crystal, symmetry, case, method, formation enthalpy [eV]
InGa3N4, #8, "V_In^0, indium-rich environment", ML-r2SCAN, 5.4